Surrogate-model predictions

We ran surrogate r2SCAN+rVV10 on the L21 Co2FeAl (110)/orthorhombic antiperovskite Ca3AsN (100) interface (remark: this method failed a lab check: work of separation) and found that its work of separation is 1.16 J/m². When the tetragonal Pd4Se (110)/trigonal Ag2BaS2 (0001) interface is calculated with surrogate r2SCAN+rVV10 (remark: this method failed a lab check: work of separation), the work of separation is 1.79 J/m².